Machine-learning estimates, not calculations

[ML-r2SCAN+rVV10] YAlO₃(010)–Sn(100) interface (remark: this method failed a lab check: a work of adhesion's change between two substrates): ideal work of separation = 1.25 J/m²
[ML-r2SCAN+rVV10] cubic ScPt(110) grown on rhombohedral SmSI(0001) (remark: this method failed a lab check: work of separation): ideal work of separation = 0.62 J/m²
[ML-r2SCAN+rVV10] fcc Ag(100) grown on double perovskite Ca₃WO₆(001) (remark: this method failed a lab check: work of separation): ideal work of separation = 0.93 J/m²
[ML-r2SCAN+rVV10] trigonal La₂O₂S(0001) grown on rock-salt TmN(100): ideal work of separation = 0.91 J/m²
[ML-r2SCAN+rVV10] CsCl-type SmRh(100) grown on cubic RbI(100) (remark: this method failed a lab check: work of separation): ideal work of separation = 0.57 J/m²
[ML-r2SCAN+rVV10] Fd-3m LaMg2(111) on P-3m1 HfS2(0001) (remark: this method failed a lab check: work of separation): ideal work of separation = 1.61 J/m²
[ML-r2SCAN+rVV10] fcc Co(100) grown on hexagonal Li₃P(10-10) (remark: this method failed a lab check: work of separation): ideal work of separation = 1.82 J/m²
[ML-r2SCAN+rVV10] Pm-3n Mo3Si(110) on P4/mbm V3B2(201): ideal work of separation = 5.14 J/m²
[ML-r2SCAN+rVV10] L12 NbIr₃(111) grown on fcc Pd(100): ideal work of separation = 4.5 J/m²
[ML-r2SCAN+rVV10] TiSi2-type RuAl₂(001) grown on InSe(0001) (P6₃/mmc): ideal work of separation = 0.6 J/m²
[ML-r2SCAN+rVV10] rhombohedral Ni₃Se₂(11-20) grown on orthorhombic AlInN₂(100) [wurtzite (11-20)] (remark: this method failed a lab check: work of separation): ideal work of separation = 2.58 J/m²
[ML-r2SCAN+rVV10] body-centered tetragonal In(101) grown on hexagonal WC(10-11): ideal work of separation = 2.48 J/m²
[ML-r2SCAN+rVV10] I4/mcm Mo2B(001) on R-3m Ba2NF(10-14) (remark: this method failed a lab check: work of separation): ideal work of separation = 1.95 J/m²
[ML-r2SCAN+rVV10] Fm-3m ScB12(111) on P63/mmc NiSb(0001): ideal work of separation = 4.12 J/m²
[ML-r2SCAN+rVV10] B2 VTc(111) grown on tetragonal Cr₅B₃(112): ideal work of separation = 5.28 J/m²
[ML-r2SCAN+rVV10] P63/mmc PdTe(10-10) on Pm-3n V3Ge(110): ideal work of separation = 3.7 J/m²